Machine-learning estimates, not calculations

Task: estimate the surrogate r2SCAN result for migration of interstitial Cr in Al2O3 (C2/m) (θ-phase, charge +2).
Answer: migration barrier 0.83 eV

Task: estimate the ML-predicted r2SCAN result for interstitially diffusing S in charge state +1 in GaP (zinc-blende).
Answer: migration enthalpy 1.22 eV

Q: What does estimated r2SCAN give for interstitially diffusing Ag carrying total charge 0 in bixbyite Sc2O3?
A: The hopping barrier for long-range diffusion is 1.16 eV.

Task: estimate the ML-predicted HSE06 result for vacancy-assisted O on Si sites (with V_Si) in the +2 charge state in SiC (4H).
Answer: migration barrier 7.58 eV

Task: estimate the ML-r2SCAN result for Al in interstitial configuration [-1] in Si2N2O (Cmc21) (orthorhombic).
Answer: energy barrier for diffusion (excluding formation) 1.34 eV

Task: estimate the estimated r2SCAN result for vacancy-assisted Ta on Y sites (with V_Y) in charge state -2 in rhombohedral YOF.
Answer: hopping barrier for long-range diffusion 3.25 eV

Q: What does ML-estimated r²SCAN give for vacancy-mediated vanadium diffusion on the carbon sublattice in C (No. 227) (diamond-cubic, net charge 0)?
A: The migration barrier is 7.89 eV.

Q: What does ML-predicted r2SCAN give for the Ti interstitial carrying total charge +2 in litharge-type SnO?
A: The migration barrier is 1.05 eV.

Task: estimate the ML-r2SCAN result for the +6 state of interstitial Mo atoms in monoclinic ZrO2.
Answer: migration enthalpy 2.25 eV

Task: estimate the ML-predicted r2SCAN result for interstitially diffusing Ta in charge state +5 in LaAlO3 (rhombohedral).
Answer: kinetic barrier to long-range diffusion 3.57 eV

Task: estimate the ML-r2SCAN result for Mn migration by the interstitial mechanism in ZnTe (F-43m) (zinc-blende, charge +2).
Answer: migration barrier 0.67 eV

Q: What does surrogate HSE06 give for carbon migration by the interstitial mechanism in ZnSe (F-43m) (zinc-blende, charge +2)?
A: The migration barrier is 0.98 eV.

Q: What does surrogate r2SCAN give for the Co interstitial, q = +3 in InGaZnO4 (ordered crystalline)?
A: The activation energy for migration is 1.25 eV.

Task: estimate the ML-HSE06 result for the +1 state of the Au interstitial in BeO (wurtzite).
Answer: activation energy for migration 0.77 eV

Task: estimate the surrogate r2SCAN result for mobile interstitial N, q = +3 in HfO2 (P21/c) (monoclinic).
Answer: kinetic barrier to long-range diffusion 1.84 eV

Task: estimate the ML-estimated r2SCAN result for B_i^+3 in orthorhombic YF3.
Answer: kinetic barrier to long-range diffusion 0.99 eV